{"formula": "AsBiO4", "sg": "Cmcm", "case": "neutral O vacancy, O-rich", "xc": "ML-DFT-HSE06", "defect formation energy [eV]": 1.87}
{"formula": "AuTaO4(113) surface", "sg": "Pmma, no. 51", "xc": "ML-r2SCAN+rVV10", "surface energy [J/m2]": 0.98}